A dilute Zn impurity in elemental gallium (space group P63/mmc) was studied in ML-r2SCAN, where its heat of solution from its element equals 0.2 eV.

LuPt2Ge (space group Imm2) was studied in ML-r2SCAN, where its formation energy equals -1.0 eV per atom.

Rb3CeIn4Ni2F23 (space group P-1) was studied in ML-HSE06, where its electronic permittivity equals 2.2.

Within ML-r²SCAN+rVV10, Zn(0001) on Si2N2O(110) (sinoite structure) (remark: this method failed a lab check) is found to have a work of separation of 1.1 J/m².

ordered ZnIn0.5Ga1.5 (space group C2/m) was studied in ML-r2SCAN, where its bulk modulus equals 59 GPa.

LiCa3SiSe2S(110) (space group I-43m) was studied in an ML model of the study of adsorption in HSE06+D4 (starting from r²SCAN+rVV10's structures), where its adsorption energy of S by HSE06+D4 equals -1.5 eV.

Within ML-r²SCAN+rVV10, monolayer ZrNCl on VN(100) is found to have a unrelaxed work of separation of 0.5 J/m².

BiAsSe4 (space group C2/m) was studied in ML-r²SCAN+rVV10, where its shear modulus equals 14 GPa.

Within ML-HSE06, an O(F) center in calcium nitride fluoride (space group Fd-3m) (remark: further charges may be stable) is found to have a transition level above valence band (0/-1) of 0.6 eV.

The (010) surface of Tl2Cu3(SeO3)6 (space group Pc) (from the bulk band edges) was studied in ML-HSE06, where its ionization energy equals 8.0 eV.

A dilute Al impurity in wolfram was studied in ML-r2SCAN, where its heat of solution from its element equals 0.0 eV.

Within ML-HSE06+SOC, In0.3125Ga0.6875As0.25Sb0.75/AlAs1−xSbx (x = 0.625) on a (001) InAs substrate (remark: this method failed a lab check) is found to have a hole barrier from the first layer into the second of 0.5 eV.

A Si(Rh) center in Li19Y2Pu3Rh6S26 (space group C2/m) was studied in ML-HSE06 (remark: further charges may be stable), where its transition level above valence band (0/-1) equals 1.5 eV.

La4CuHgAs2F2(0001) (space group P63/mmc) was studied in ML-r2SCAN, where its work function equals 2.2 eV.

Within ML-r2SCAN, Ca7Pb2Ge7F48 (space group R3) is found to have a hole mass of 44 m_e.

the interface between Zr2Rh and AlSb(001) was studied in ML-r²SCAN with HSE06 band edges (remark: this method failed a lab check), where its electron barrier equals 0.9 eV.

RbHMoO5·H2O (space group C2/c) was studied in ML-r²SCAN+rVV10, where its hole mass equals 17 m_e.

Within ML-r²SCAN+rVV10, the CoS bilayer (remark: this method failed a lab check) is found to have a work of separation of 0.41 J/m².

Within ML-r2SCAN, RhGa3HO5 (space group C2/m) is found to have a mean lattice thermal conductivity with one isotope of each element at 300 K by the Boltzmann equation in r2SCAN of 16 W/(m K).

Within ML-r²SCAN+rVV10 with HSE06 band edges, Cd(0001) on NaTaO3(001) (orthorhombic perovskite structure) is found to have an electron barrier of 0.1 eV.

Within ML-r2SCAN, a dilute Ba solute in Cu (space group Fm-3m) is found to have a heat of solution from its element of 4.3 eV.

Within ML-HSE06 on a learned potential's paths, Tl diffusion via vacancies in TlLiS (space group Pnma) (ion charge: 1, path: the easiest) is found to have a migration barrier of 0.3 eV.

Ni2Sb2O5 (space group P-6m2) was studied in ML-r²SCAN+rVV10, where its formation energy equals -1.2 eV per atom.

Within ML-r2SCAN, CsLuMo2O8 (space group P2/c) is found to have a formation energy of -2.6 eV per atom.